These calculated values have been blurred a little, so none is exact

approximate HSE06 predicts that a vacancy on the La site beside substitutional Mg on the Al sublattice in rhombohedral LaAlO3 (remark: the host may rearrange around Mg_Al–v_La(0)) has a binding energy, neutral complex from neutral partners of 1.46 eV.